Task: estimate the ML-r²SCAN+rVV10 result for a-Si–Hf–Al–O (13.9 at.% Si, 12.5 at.% Hf, 8.3 at.% Al and 65.3 at.% O) (remark: a learned potential made the glass).
Answer: modulus of elasticity in tension 101 GPa

Task: estimate the ML-r²SCAN+rVV10 result for amorphous Ge39Te33Sb28 (remark: a learned potential made the glass).
Answer: modulus of elasticity in tension 32.8 GPa

Task: estimate the ML-r²SCAN+rVV10 result for a-Y–Sc–Zr–Hf–O–N (24.7 at.% Y, 7.8 at.% Sc, 4.9 at.% Zr, 3.7 at.% Hf, 44.1 at.% O and 14.7 at.% N) (remark: a learned potential made the glass).
Answer: modulus of elasticity in tension 120 GPa

Task: estimate the ML-r²SCAN result for amorphous CoIrP alloy (atomic ratio Co:Ir:P = 66:22:12) (remark: a learned potential made the glass; the modulus is about 15% above a fully relaxed glass's).
Answer: modulus of elasticity in tension 156 GPa

Q: What does ML-r²SCAN+rVV10 give for amorphous W53C45H2 at 2.496 g/cm³ (remark: a learned potential made the glass)?
A: The modulus of elasticity in tension is 340 GPa.

Q: What does ML-r²SCAN+rVV10 give for a-Si–Ta–O (29.5 at.% Si, 3.3 at.% Ta and 67.2 at.% O) (remark: a learned potential made the glass)?
A: The modulus of elasticity in tension is 67 GPa.

Task: estimate the ML-r²SCAN+rVV10 result for a-SnGeSb (atomic ratio Sn:Ge:Sb = 28:51:21) (remark: a learned potential made the glass).
Answer: modulus of elasticity in tension 55 GPa

Task: estimate the ML-r²SCAN+rVV10 result for amorphous WNb alloy (atomic ratio W:Nb = 57:43, mass density 2.782 g cm⁻³) (remark: a learned potential made the glass).
Answer: modulus of elasticity in tension 238 GPa

Task: estimate the ML-r²SCAN result for amorphous Co84Zr6B6P4 (remark: a learned potential made the glass; the modulus is about 15% above a fully relaxed glass's).
Answer: modulus of elasticity in tension 153 GPa

Task: estimate the ML-r²SCAN+rVV10 result for a-Hf–B–Zr–O (22.1 at.% Hf, 10.2 at.% B, 2.8 at.% Zr and 65 at.% O) (remark: a learned potential made the glass).
Answer: modulus of elasticity in tension 126 GPa

Task: estimate the ML-r²SCAN+rVV10 result for amorphous Hf77Si19Al4 oxynitride with 54% N (remark: a learned potential made the glass).
Answer: modulus of elasticity in tension 163 GPa

Task: estimate the ML-r²SCAN+rVV10 result for a-Hf–Al–Si–O–N (17.7 at.% Hf, 10.1 at.% Al, 8.3 at.% Si, 56.8 at.% O and 7 at.% N) (remark: a learned potential made the glass).
Answer: modulus of elasticity in tension 138 GPa

Task: estimate the ML-r²SCAN+rVV10 result for a-Si–Ti–O–N (28.2 at.% Si, 12.7 at.% Ti, 14.2 at.% O and 45 at.% N) (remark: a learned potential made the glass).
Answer: modulus of elasticity in tension 182 GPa

Task: estimate the ML-r²SCAN+rVV10 result for a-SiB:H (31 at.% Si, 41 at.% B and 28 at.% H, mass density 1.640 g cm⁻³) (remark: a learned potential made the glass).
Answer: modulus of elasticity in tension 59 GPa

Q: What does ML-r²SCAN give for amorphous MoCoHfB alloy (atomic ratio Mo:Co:Hf:B = 66:11:6:17) (remark: a learned potential made the glass; the modulus is about 15% above a fully relaxed glass's)?
A: The modulus of elasticity in tension is 188 GPa.

Q: What does ML-r²SCAN give for amorphous CoNiHf alloy (atomic ratio Co:Ni:Hf = 58:27:15) (remark: a learned potential made the glass; the modulus is about 15% above a fully relaxed glass's)?
A: The modulus of elasticity in tension is 144 GPa.

Q: What does ML-r²SCAN+rVV10 give for amorphous Mg62Ti38 oxide (remark: a learned potential made the glass)?
A: The modulus of elasticity in tension is 123 GPa.

Q: What does ML-r²SCAN+rVV10 give for a-Sn–Zn–Al–O (17.3 at.% Sn, 14.2 at.% Zn, 7.9 at.% Al and 60.6 at.% O) (remark: a learned potential made the glass)?
A: The modulus of elasticity in tension is 123 GPa.

Task: estimate the ML-r²SCAN+rVV10 result for amorphous Zn55N28Ca17 oxide (remark: a learned potential made the glass).
Answer: modulus of elasticity in tension 69 GPa

Task: estimate the ML-r²SCAN+rVV10 result for a-B–P–Y–O (29.3 at.% B, 4.9 at.% P, 3.8 at.% Y and 62 at.% O) (remark: a learned potential made the glass).
Answer: modulus of elasticity in tension 45.7 GPa

Q: What does ML-r²SCAN+rVV10 give for a-Si–Ta–O–N (25.7 at.% Si, 8.1 at.% Ta, 54.9 at.% O and 11.2 at.% N) (remark: a learned potential made the glass)?
A: The modulus of elasticity in tension is 88 GPa.

Q: What does ML-r²SCAN+rVV10 give for a-W–Zr–Ta–O (14.5 at.% W, 10.1 at.% Zr, 3.4 at.% Ta and 72.1 at.% O) (remark: a learned potential made the glass)?
A: The modulus of elasticity in tension is 57 GPa.

Task: estimate the ML-r²SCAN+rVV10 result for a-Si–Nb–Hf–B–O–N (15.8 at.% Si, 7.7 at.% Nb, 7.4 at.% Hf, 5.9 at.% B, 40.4 at.% O and 22.7 at.% N) (remark: a learned potential made the glass).
Answer: modulus of elasticity in tension 114 GPa

Task: estimate the ML-r²SCAN+rVV10 result for a-K–Bi–Si–O (33.2 at.% K, 16.9 at.% Bi, 2.6 at.% Si and 47.2 at.% O) (remark: a learned potential made the glass).
Answer: modulus of elasticity in tension 28.1 GPa

Q: What does ML-r²SCAN+rVV10 give for amorphous Sr42Hf22Zr20Al16 oxide (remark: a learned potential made the glass)?
A: The modulus of elasticity in tension is 88 GPa.

Task: estimate the ML-r²SCAN+rVV10 result for a-Sc–La–O–N (37.5 at.% Sc, 3.3 at.% La, 55.7 at.% O and 3.6 at.% N) (remark: a learned potential made the glass).
Answer: modulus of elasticity in tension 132 GPa

Task: estimate the ML-r²SCAN result for a-FeBN (atomic ratio Fe:B:N = 37:58:5) (remark: a learned potential made the glass; the modulus is about 15% above a fully relaxed glass's).
Answer: modulus of elasticity in tension 236 GPa

Q: What does ML-r²SCAN+rVV10 give for a-La–Ge–Ti–Nb–O (15 at.% La, 7.7 at.% Ge, 7 at.% Ti, 5.2 at.% Nb and 65 at.% O) (remark: a learned potential made the glass)?
A: The modulus of elasticity in tension is 83 GPa.

Q: What does ML-r²SCAN+rVV10 give for a-GeTeSeS (atomic ratio Ge:Te:Se:S = 9:7:4:80) (remark: a learned potential made the glass)?
A: The modulus of elasticity in tension is 11.3 GPa.

Task: estimate the ML-r²SCAN+rVV10 result for amorphous W78La11Ti11 oxide (remark: a learned potential made the glass).
Answer: modulus of elasticity in tension 40.4 GPa

Q: What does ML-r²SCAN give for a-Co–Fe–Ta–B (54 at.% Co, 16 at.% Fe, 5 at.% Ta and 25 at.% B) (remark: a learned potential made the glass; the modulus is about 15% above a fully relaxed glass's)?
A: The modulus of elasticity in tension is 196 GPa.

Q: What does ML-r²SCAN+rVV10 give for amorphous Ta70H30 at 2.857 g/cm³ (remark: a learned potential made the glass)?
A: The modulus of elasticity in tension is 264 GPa.